About these data: all values are estimated by a machine-learned model of the named method and are neither calculated nor measured. Some random noise has been added.

ML-predicted HSE06 predicts the neutral binding energy (referenced to the two isolated neutral defects, positive if pairing is favoured) for the Ru_i defect and a single B atom replacing Ge side by side in SiGe (F-43m) to be 1.2 eV.
[ML-predicted HSE06] The total complex binding energy (summed formation energies of the neutral constituents minus that of the neutral cluster) for a monovacancy with two Bi and two Al substituted in its first shell in Si is 6.1 eV.
ML-predicted HSE06 puts the trap binding energy (last interstitial only, all species neutral, positive if trapped) for the complex formed when the Co_i defect joins the C4V complex in Si at about 1.3 eV.
The ML-predicted HSE06 result for the pairwise binding energy of germanium containing a single P atom replacing Ge and the Zr interstitial as nearest neighbours (remark: all defects neutral) is about 0.91 eV.
With ML-predicted HSE06, the interstitial trapping energy (energy before capture minus energy after, neutral charge states throughout) for one Pt atom in an interstitial position bound to a vacancy decorated with one In on adjacent substitutional sites in Si is 4.1 eV.
With ML-predicted HSE06, the defect-pair binding energy for Ga on the Si sublattice and the Ga_Si substitutional defect on neighbouring sites in SiGe, ordered as zinc blende (the real alloy is random) (remark: all defects neutral) is 0.6 eV.
The short answer is that the ML-predicted HSE06 defect-pair binding energy for Cr on the Si sublattice immediately neighbouring Fe at a site normally held by Si in silicon (remark: all defects neutral) is 1.5 eV.
Using ML-predicted HSE06, we find that the pairwise binding energy for the nearest-neighbour configuration of substitutional P on the Ge site and a single N atom replacing Si in SiGe, ordered as zinc blende (the real alloy is random) (remark: all defects neutral) is 1.84 eV.
